Estimates for ideal, clean interfaces

Compound	Method	Remark	Interfacial work of separation [J m-2]
orthorhombic NiSi(001) on cubic YZn(100)	ML-estimated r²SCAN+rVV10	-	3.82
tetragonal MgF₂(110) on cubic ZnS(110)	ML-estimated r²SCAN+rVV10	-	0.34
Ce(111)/BaO-terminated BaZrO₃(001) (cubic perovskite structure)	ML-estimated r²SCAN+rVV10	this method failed a lab check: a work of adhesion's change between two substrates	1.19
P4/mmm MnPt(101) on Pm-3m TaIr3(111)	ML-estimated r²SCAN+rVV10	-	4.84
cubic LaRh₂(110) on hexagonal TaB₂(0001)	ML-estimated r²SCAN+rVV10	-	4.58
R-3c Ni3C(10-14) on F-43m YNiBi(110)	ML-estimated r²SCAN+rVV10	this method failed a lab check: work of separation	2.93
P63/mmc Ti2AlC(0001) on P6/mmm FeSn(10-10)	ML-estimated r²SCAN+rVV10	-	3.34
orthorhombic ScGe₂(010) on hexagonal AlB₂(101̄1)	ML-estimated r²SCAN+rVV10	-	2.22
Ca(111)/Ca-terminated CaZrO₃(010) (orthorhombic perovskite structure)	ML-estimated r²SCAN+rVV10	this method failed a lab check: a work of adhesion's change between two substrates	0.97
orthorhombic Ir₂Si(001) on orthorhombic AlInN₂(110) [wurtzite (10-10)]	ML-estimated r²SCAN+rVV10	this method failed a lab check: work of separation	2.39
δ-Ni₂Si(001) on ZrSi2-type HfGe₂(010)	ML-estimated r²SCAN+rVV10	-	3.59
fcc Pb(100) on tetragonal ZrS(001)	ML-estimated r²SCAN+rVV10	-	0.78
Ag(111)/HfSi₂(101) (C49 structure)	ML-estimated r²SCAN+rVV10	this method has passed no lab check, and failed one on pairs that react	2.05
rutile IrO₂(110) on trigonal BeF₂(011̄1)	ML-estimated r²SCAN+rVV10	this method failed a lab check: work of separation	1.3
monoclinic NbAs₂(201̄) on orthorhombic Cs₂P₃(001)	ML-estimated r²SCAN+rVV10	this method failed a lab check: work of separation	0.46
Sr(001) on Mg-ended MgB2(0001) (aluminium diboride structure)	ML-estimated r²SCAN+rVV10	this method has passed no lab check, and failed one on pairs that react	0.99